Machine-learning estimates, not calculations

compound, theory, remark, work of separation W_sep [J/m2]
Al(100)/Ta(110) stack, ML-r2SCAN+rVV10, -, 4.39
interface between In(101) and LaScO₃(001) (orthorhombic perovskite type), ML-r2SCAN+rVV10, this method failed a lab check: a work of adhesion's change between two substrates, 0.75
Pm-3m PaIr3(100) on P-3m1 CaMg2Bi2(0001), ML-r2SCAN+rVV10, this method failed a lab check: work of separation, 2.67
interface between CuAu(101) and Sc-terminated ScB₂(0001) (aluminium diboride type), ML-r2SCAN+rVV10, "this method has passed no lab check, and failed one on pairs that react", 3.44
P-6m2 NbN(10-11) on Pm-3m SrTiO3(110), ML-r2SCAN+rVV10, this method failed a lab check: work of separation, 2.62
Ir(110)/LaMg(100) stack, ML-r2SCAN+rVV10, -, 4.73
Sb(0001) on WO2(100) (tugarinovite structure), ML-r2SCAN+rVV10, "this method has passed no lab check, and failed one on pairs that react", 0.72
Pm-3m VTc(111) on Pnnm NiSb2(010), ML-r2SCAN+rVV10, -, 3.29
ZrTe(10-10)/ZnO(11-20) stack, ML-r2SCAN+rVV10, this method failed a lab check: work of separation, 0.78
TaNi₂(001)/tetragonal GeO₂(101) stack, ML-r2SCAN+rVV10, this method failed a lab check: work of separation, 2.6
Nb₆C₅(11-1)/CuAu(101) stack, ML-r2SCAN+rVV10, -, 2.89
Pm-3m Ni3Si(100) on P21/m Nb2Se3(10-1), ML-r2SCAN+rVV10, -, 2.11
ScB₂(10-11)/Cu₂CdSiS₄(010) stack, ML-r2SCAN+rVV10, this method failed a lab check: work of separation, 1.44
Cu₃Ge(100)/Co₂Si(001) stack, ML-r2SCAN+rVV10, -, 2.97
ScAl₃(100)/LiCoO₂(10-14) stack, ML-r2SCAN+rVV10, this method failed a lab check: work of separation, 2.99
P-6m2 LiPd(10-10) on P6/mmm ThNi2(10-10), ML-r2SCAN+rVV10, -, 3.5
Rh(110)/PrPt₂(100) stack, ML-r2SCAN+rVV10, -, 4.4
PdHg(101)/FeSi₂(201) stack, ML-r2SCAN+rVV10, this method failed a lab check: work of separation, 2.52
interface between Pd(001) and Ti-terminated TiB₂(0001) (aluminium diboride type), ML-r2SCAN+rVV10, "this method has passed no lab check, and failed one on pairs that react", 6.08
Tc(10-11)/LiTl(100) stack, ML-r2SCAN+rVV10, -, 2.39
I4/mmm Ba2ZrO4(110) on P63mc InN(10-10), ML-r2SCAN+rVV10, -, 1.16
R-3 SbI3(01-12) on P63mc MgTe(11-20), ML-r2SCAN+rVV10, -, 0.39
Cmcm HfGe2(010) on Fd-3m LaPt2(110), ML-r2SCAN+rVV10, -, 2.91
BaCu₂S₂(100)/ThO₂(111) stack, ML-r2SCAN+rVV10, -, 1.02